Estimated by a model fitted to DFT

Calculations on migration of interstitial palladium in HfO2 (Pca21) (polar orthorhombic, charge +2) with ML-estimated HSE06 yield a migration barrier of 2.38 eV.